* CaCr₂Se₄ in Fd3̄m: ML-HSE06 predicted band gap 1.8 eV
* CsBe₂SbCl₈ in R3̄: ML-HSE06 predicted band gap 4.2 eV
* Sc₃AlC₂OF₂ in P6₃mc: ML-HSE06 predicted band gap 1.5 eV
* Ge17Te2P21S15 in Amm2: ML-HSE06 predicted band gap 0.1 eV
* majindeite (Mg₂Mo₃O₈): ML-HSE06 predicted band gap 2.6 eV
* Rb₄Li₁₂In₄GeTe₁₂ in I23: ML-HSE06 predicted band gap 1.9 eV
* Cs₂Ta₂VI₄ in P3m1: ML-HSE06 predicted band gap 0.2 eV
* CaCuMgVSe₄ in P2₁/m: ML-HSE06 predicted band gap 0.6 eV
* LiTl3U3S8 in Pm: ML-HSE06 predicted band gap 1.9 eV
* TlBrCl₂ in P6₃/mmc: ML-GW (G0W0@r²SCAN) predicted band gap 3.3 eV
* MgSc₃Mn₆Si₈B₃ in P4/mmm: ML-HSE06 predicted band gap 0.0 eV
* TlYS2 in R-3m: ML-DD-r²SCANH with spin-orbit coupling predicted band gap 2.3 eV
* ThSiS₄ in I4₁/amd: ML-HSE06 predicted band gap 3.1 eV
* LaHoI₆ in R3: ML-HSE06 (remark: 4f levels left out) predicted band gap 3.8 eV
* Pb3ZrTi2O9 in Cm: ML-HSE06 predicted band gap 3.5 eV
* BiCuS₂ in C2/m: ML-HSE06 predicted band gap 1.2 eV
* MnHgZn₂S₄ in P4̄n2: ML-GW (G0W0@r²SCAN) predicted band gap 2.2 eV
* NaGa4Al7O16 in P63/mmc: ML-HSE06 predicted band gap 4.4 eV
* CaZn₂F₆ in C2/m: ML-DD-r²SCANH predicted band gap 10.6 eV
* Sr₂MnAs₂ in Ibam: ML-HSE06 predicted band gap 1.7 eV
* YbBV₂O₈ in C2/m: ML-HSE06 predicted band gap 4.1 eV
* Mg3PBr3 in Pm: ML-HSEsol predicted band gap 3.2 eV
* SnTa2O6 in C2/c: ML-HSE06 predicted band gap 3.1 eV
* C₂₄H₂₈Ru₂ in P1̄: ML-HSE06 predicted band gap 3.8 eV